1. Fddd RuAl2(101) on P21/c BaO2H2(10-1): ML-r2SCAN+rVV10 with HSE06 band edges band offset VBM(film) − VBM(substrate) 4.56 eV